- Zn0.5625Mg0.4375S0.8125Se0.1875/MgS on GaAs(110): ML-HSE06 with spin–orbit coupling (remark: this method failed a lab check) valence band offset ΔEv (positive if lower in MgS) 0.85 eV
- (111) MgMnSe2 surface [No. 123]: ML-r2SCAN γ_surf 0.49 J m⁻²
- Rb2IrO3 [No. 63]: ML-HSE06 formation energy per atom -1.18 eV/atom
- Ti [P63/mmc], dilute Ga solute: ML-r2SCAN heat of solution ΔH_sol from the pure element -1.15 eV
- In8Sn4As29Se59 glass: ML-r2SCAN+rVV10 (remark: a learned potential made the glass) Young modulus 19.0 GPa
- Ga0.6875In0.3125P/Al0.375Ga0.625As0.6875Sb0.3125 heterostructure, (001) orientation, at the in-plane lattice constant of GaAs: ML-HSE06 with spin–orbit coupling (remark: this method failed a lab check) conduction band offset ΔEc (positive if lower in In0.3125Ga0.6875P) 0.10 eV
- Sr4GeN4 [No. 15], Ga(Ge) defect: an ML model of the study of a defect (r2SCAN, against HSE06's band edges) (remark: further charges may be stable) E_form (mid-gap Fermi level, growth conditions favoring the defect) 0.94 eV
- ScWN3 [No. 148], W(N) defect: ML-HSE06 (remark: further charges may be stable) (1+/0) level relative to the valence band maximum 2.40 eV